CaPb5 (P4/mmm), (111) surface
functional: ML-DFT-r2SCAN
surface energy: 0.4 J/m²

RbLaMgSe3 (Cmcm)
functional: ML-r2SCAN+rVV10
hole mass: 1.7 m_e

Au₄Pd₅Mo (P4₂/nmc, no. 137)
functional: ML-DFT-r2SCAN
estimated band gap: 0.0 eV

TiSb on H-terminated diamond(110)
functional: ML-r2SCAN with HSE06 band edges
remark: this method failed a lab check
electron barrier: 4.9 eV

CoCaO₂Br (Cmcm, no. 63)
functional: ML-r2SCAN+U
mean electron mass: 1.9 electron masses

Ba₀.₅Pb₀.₅Hf₀.₂₅Sn₀.₇₅O₃/PbSnO₃ on Ba₀.₅Pb₀.₅Hf₀.₂₅Sn₀.₇₅O₃(001)
functional: an ML model of a dielectric-dependent hybrid + SOC
remark: this method failed a lab check
hole barrier from the first layer into the second: -0.4 eV

NiCo (Pm3̄m, no. 221), neutral nickel vacancy, Ni-rich chemical potentials
functional: ML-DFT-r2SCAN
defect formation energy: 1.6 eV

Ti(0001)/TiO₂(101) (anatase type)
functional: ML-r2SCAN+rVV10 with HSE06 band edges
electron barrier: 0.0 eV

TiB on β-Ga₂O₃(2̄01)
functional: ML-r2SCAN with HSE06 band edges
remark: this method failed a lab check
electron barrier: -0.3 eV

amorphous Si76P24 at 2.283 g/cm³
functional: ML-r2SCAN+rVV10
remark: a learned potential made the glass
formation energy: 0.1 eV/atom

Tl in W at 600 K
functional: ML-DFT-r2SCAN
free energy of segregation to grain boundaries: -1.9 eV

monolayer BiOI on VTe2
functional: ML-r2SCAN+rVV10
unrelaxed work of separation: 0.2 J/m²

Sc₂₀Mg₂Na₄O₃₃F₂ (R3̄m, no. 166)
functional: ML-DFT-r2SCAN
estimated band gap: 4.2 eV

In₆GeWS₈ (F4̄3m, no. 216)
functional: ML-DFT-r2SCAN
static permittivity: 17

Tc₂WSi (Fm3̄m, no. 225)
functional: ML-DFT-r2SCAN
shear modulus: 129 GPa

Te₄₈S₂₄Sb₁₉As₉ glass
functional: ML-r2SCAN+D3
remark: a learned potential made the glass
estimated gap without tail states: 1.1 eV